Rough figures, taken from calculations and perturbed at random

A complex of the Cu_i defect and substitutional Al on the Si site at nearest-neighbour separation in silicon was studied in approximate HSE06, where its binding energy of the neutral pair equals 1.67 eV.
Al substituting for Ga paired with a Mn atom occupying a Ga site in wurtzite GaN (space group P63mc) was studied in approximate HSE06, where its reaction energy gain for Al_Ga(0) + Mn_Ga(0) → Al_Ga–Mn_Ga(0) equals -0.16 eV.
Within approximate HSE06, a Si_Hf substitution next to Ti at a Hf site in HfO2 (space group Pca21) is found to have a binding energy (positive if they attract) (between neutral defects) of 0.6 eV.
Within approximate HSE06, Ge occupying one Si site paired with substitutional Be on the Si site at nearest-neighbour distance in 4H-SiC (space group P63mc) is found to have a pair binding energy (Be_Si(-1) + Ge_Si(0) → Be_Si–Ge_Si(-1)) of -0.05 eV.